Approximate values from a learned model for possibly hypothetical materials:

Calculations on ZrTiW2N5 [R3m] with ML-r2SCAN meta-GGA yield a solar absorptivity of the opaque material of 59 %.
Calculations on the Fd-3m Gd2Sn2O7 (110)/P6_3/mmc BN (0001) interface with ML-r2SCAN+rVV10 yield a closest atomic contact across the interface of 2.2 Å.